Estimated by a model fitted to DFT

Calculations on La on Hf's site next to interstitial O in monoclinic HfO2 with ML-HSE06 (remark: shallow levels aren't counted) yield a +2/+1 ionization level above the VBM of 0.45 eV.